Estimates, from a fitted model

For each compound: ML-estimated band gap [eV]; ML-estimated atomic volume [Å³]; ML-estimated bulk modulus [GPa]; ML-estimated thermal conductivity k [W/(m K)]
Ce₁₅B₇.₆C₀.₄N₂₅: 3.46, 13.53, 143, 4.97
AgO₂IF₂: 3.49, 15.74, 27.4, 0.429
Cu₁.₇₂Zn₁.₁₆Sn₀.₅₉₄Zr₀.₃₉₆Se₄: 1.12, 22.7, 53, 1.45
KNdSiS₄ (P2₁): 3.53, 25.2, 27.5, 1.13
Zn0.03Pb0.97I2: 2.51, 41.4, 15.3, 0.52
NaYSiS₄: 3.58, 22.6, 36.7, 1.66
Y2Se2.85S0.15: 2.09, 25.9, 65, 1.44
ZnHg₃(TeCl₂)₂: 2.58, 28.6, 24.6, 0.388
B₂HNCl: 5.08, 14.81, 13.4, 5.1
V₂AgSbS₁₀: 1.36, 22.6, 22.8, 1.08
Tb₄GaB₀.₀₂Sb₀.₉₈S₉: 2.24, 21.9, 67, 0.81
Ge₂Cd₄I₂.₁Cl₀.₉: 1.85, 29.4, 28.6, 0.53
MgCdF₄: 8.07, 12.00, 93, 3.53
CaOCl (Pmmn): 4.97, 19.52, 30.5, 3.30
bromine monochloride (BrCl): 2.50, 30.6, 7.5, 1.24
BaPrCuS₂.₉Te₀.₁ (Pnma): 2.05, 24.2, 55, 0.97
CrAg₁.₈H₀.₂O₄: 1.74, 13.79, 48.7, 0.85
Na2Cr2SeS3: 1.51, 18.44, 61, 2.39
Ag₀.₀₈Cu₀.₉₂I: 2.96, 28.4, 36.0, 0.96
Al₀.₆₈In₀.₃₂As: 1.97, 24.2, 72, 8.1
Mg₂V₃BiO₁₁: 2.48, 12.89, 84, 1.95
Te₃As₂S₁₁: 1.89, 26.0, 14.6, 1.19
BaAl2SiTe6: 1.84, 33.2, 25.2, 0.63
SmAl₃Ru₄O₁₂: 0.77, 10.10, 213, 4.48